Machine-learning estimates for possibly hypothetical materials (not calculations).

ML-r²SCAN predicts that amorphous As79Mg21 oxide (remark: a learned potential made the glass) has a formation energy per atom (ΔE_f) of -2.0 eV atom⁻¹.
ML-r²SCAN predicts that amorphous Sr0.56Si0.24Ta0.2O1.218N0.215 (remark: a learned potential made the glass) has a formation energy per atom (ΔE_f) of -2.9 eV atom⁻¹.
ML-r²SCAN predicts that amorphous Sr44As40Ta16 oxynitride with 15% N (remark: a learned potential made the glass) has a formation energy per atom (ΔE_f) of -2.5 eV atom⁻¹.
ML-r²SCAN predicts that amorphous Si62Cu38 oxide (remark: a learned potential made the glass) has a formation energy per atom (ΔE_f) of -2.5 eV atom⁻¹.
ML-r2SCAN+D3 gives amorphous Ga13Ge9Si18S60 (remark: a learned potential made the glass) a formation energy per atom (ΔE_f) of -0.5 eV atom⁻¹.
ML-r2SCAN+D3 gives amorphous Ga7Si44Se49 (remark: a learned potential made the glass) a formation energy per atom (ΔE_f) of -0.3 eV atom⁻¹.
ML-r²SCAN predicts that amorphous Si0.72Mg0.28O1.594N0.084 (remark: a learned potential made the glass) has a formation energy per atom (ΔE_f) of -2.8 eV atom⁻¹.
ML-r²SCAN predicts that amorphous Si0.5Ta0.5O1.125N0.75 (remark: a learned potential made the glass) has a formation energy per atom (ΔE_f) of -2.1 eV atom⁻¹.
ML-r²SCAN gives amorphous Sn0.56Si0.44O1.381N0.413 (remark: a learned potential made the glass) a formation energy per atom (ΔE_f) of -1.9 eV atom⁻¹.
ML-r2SCAN+D3 predicts that amorphous Ga28Se36S36 (remark: a learned potential made the glass) has a formation energy per atom (ΔE_f) of -0.4 eV atom⁻¹.
ML-r²SCAN predicts that amorphous Ge0.59Y0.41O0.897N0.598 (remark: a learned potential made the glass) has a formation energy per atom (ΔE_f) of -2.1 eV atom⁻¹.
ML-r²SCAN predicts that amorphous 44.4SiO2·32.1MgO·13.6La2O3·9.9Al2O3 (remark: a learned potential made the glass) has a formation energy per atom (ΔE_f) of -3.2 eV atom⁻¹.